Compound  Theory  Remark  Result
amorphous silicon-tellurium-selenium (4 at.% Si, 78 at.% Te and 18 at.% Se)  ML-HSE06  a learned potential made the glass  predicted band gap Eg excluding band-tail states 1.24 eV
amorphous germanium-silicon-antimony-sulfur (41 at.% Ge, 12 at.% Si, 26 at.% Sb and 21 at.% S)  ML-r2SCAN+D3  a learned potential made the glass  predicted band gap Eg excluding band-tail states 1.22 eV
amorphous germanium-silicon-arsenic-selenium-sulfur (26 at.% Ge, 8 at.% Si, 5 at.% As, 39 at.% Se and 22 at.% S)  ML-r2SCAN+D3  a learned potential made the glass  predicted band gap Eg excluding band-tail states 1.85 eV
a-Si31.7Sr5.2O52.4N10.7  ML-r²SCAN  a learned potential made the glass  predicted Eg (with band tails) 3.65 eV
a-Si-Ta-O (cation ratio Si:Ta = 53:47)  ML-r²SCAN  a learned potential made the glass  predicted Eg (with band tails) 4.01 eV
amorphous As70La30 oxide  ML-HSE06  a learned potential made the glass  predicted Eg (with band tails) 4.77 eV
a-Ge30.4Sc6.2O50.1N13.3  ML-r²SCAN  a learned potential made the glass  predicted Eg (with band tails) 2.88 eV
a-Al-Sc-Si-Sr-O (cation ratio Al:Sc:Si:Sr = 67:25:5:3)  ML-r²SCAN  a learned potential made the glass  predicted Eg (with band tails) 4.22 eV